These calculated values have been blurred a little, so none is exact.

We consider R-3m RbNdS2(10-14) on F-43m CdS(110) (remark: 4f levels left out), for which the approximate r²SCAN+rVV10 with HSE06 band edges conduction band step from CdS to RbNdS2 is about 0.69 eV.
The predicted conduction band step from InSe to MgO for MgO(100) (Fm-3m) on InSe(0001) (R3m), using approximate r²SCAN+rVV10 with HSE06 band edges, is about 4.68 eV.
Approximate r²SCAN+rVV10 with HSE06 band edges puts the conduction band step from CaF2 to ScN for Fm-3m ScN(100) on Fm-3m CaF2(111) at about -2.77 eV.
The approximate r²SCAN+rVV10 with HSE06 band edges data give the conduction band step from MoS2 to Al4CO4 for Al4CO4(010) (Cmc2_1) on MoS2(0001) (P6_3/mmc) as about 0.65 eV.
Approximate r²SCAN+rVV10 with HSE06 band edges | ThOS(001) (P4/nmm) on Ba3P2O8(0001) (R-3m) | conduction band step from Ba3P2O8 to ThOS | -6.9 eV
